# Surrogate-model predictions for known or invented materials (not first-principles results)

Calculations on V_Cd migration in Cd2GeP4 (Pnma, orthorhombic) (ion charge: 3, path: the easiest) with ML-HSE06 on a learned potential's paths yield an activation barrier for hopping of 0.8 eV.